Calculated results with some random noise added

O3 Y2 (Ia-3, No. 206), W_i migration, bixbyite, q=+2, unpaired electrons: 2 by approximate r²SCAN -> migration barrier (in all three dimensions) 2.34 eV
C (Fd-3m, No. 227), N_i migration, diamond-cubic, q=0, unpaired electrons: 1 by approximate HSE06 -> migration barrier (in all three dimensions) 2.16 eV
C1 Si1 (F-43m, No. 216), interstitial vanadium diffusion, 3C, q=+2, unpaired electrons: 3 by approximate r²SCAN (remark: If the spin changes on the way, to 1 unpaired electrons, the barrier in r2SCAN could be as low as 2.49 eV; If the spin changes on the way, to 1 unpaired electrons, the barrier in HSE06 could be as low as 2.58 eV) -> migration barrier (in all three dimensions) 2.91 eV
α-Al2O3 (R-3c, No. 167), Zn_Al-Zn_Al by approximate HSE06 -> binding energy (positive if they attract) (Zn_Al(+1) + Zn_Al(+1) → Zn_Al–Zn_Al(+2)) -0.23 eV
baddeleyite-type HfO2, Ca_Hf-S_O by approximate HSE06 (remark: the host may rearrange around Ca_Hf(0)) -> binding energy (positive if they attract) (between neutral defects) 2.89 eV
Al1 N1, Mg_Al-Mg_Al by approximate HSE06 -> binding energy (positive if they attract) (Mg_Al(-1) + Mg_Al(-1) → Mg_Al–Mg_Al(-2)) -0.8 eV
α-quartz GeO2 (P3_121, No. 152), P_Ge-P_Ge by approximate HSE06 (remark: the host may rearrange around P_Ge–P_Ge(0); the host may rearrange around P_Ge(-1)) -> binding energy (positive if they attract) (P_Ge(-1) + P_Ge(+1) → P_Ge–P_Ge(0)) 1.15 eV
Si, P_Si-C_i by approximate HSE06 -> binding energy (positive if they attract) (P_Si(+1) + C_i(-1) + e⁻ → P_Si–C_i(-1)) 1.63 eV